These calculated values have been blurred a little, so none is exact.

For a system consisting of a SnWO₄(010) (Pnna)/ZnAl₂O₄(111) (Fd3̄m) junction, the approximate r2SCAN+rVV10 with HSE06 band edges conduction band step from ZnAl₂O₄ to SnWO₄ is -2.46 eV.
According to approximate r2SCAN+rVV10 with HSE06 band edges, the conduction band step from MgB₄ to C for a C(111) (Fd3̄m)/MgB₄(100) (Pnma) junction equals about 2.86 eV.
Approximate r2SCAN+rVV10 with HSE06 band edges | a PbSe(100) (Fm3̄m)/AlAs(110) (F4̄3m) junction | conduction band step from AlAs to PbSe | -0.55 eV
Applied to P2/c ScTaO4(010) on P-1 Ca2V2O7(100), approximate r2SCAN+rVV10 with HSE06 band edges gives the conduction band step from Ca₂V₂O₇ to ScTaO₄ as 1.79 eV.
Applied to a Ga₂O₃(0001) (R3̄c)/MgBr₂(0001) (P3̄m1) junction, approximate r2SCAN+rVV10 with HSE06 band edges gives the conduction band step from MgBr₂ to Ga₂O₃ as about -0.3 eV.
Property: conduction band step from BN to SrMg₂Bi₂; system: a SrMg₂Bi₂(101̄1) (P3̄m1)/BN(0001) (P6₃/mmc) junction; approximate r2SCAN+rVV10 with HSE06 band edges value: about -1.20 eV.
Property: conduction band step from PbZrO₃ to NaHoS₂; system: R-3m NaHoS2(10-14) on Pbam PbZrO3(100) (remark: 4f levels left out); approximate r2SCAN+rVV10 with HSE06 band edges value: about -0.95 eV.
The approximate r2SCAN+rVV10 with HSE06 band edges functional places the conduction band step from Mg₂Sn to WSe₂ for a WSe₂(0001) (P6₃/mmc)/Mg₂Sn(111) (Fm3̄m) junction at 0.22 eV.
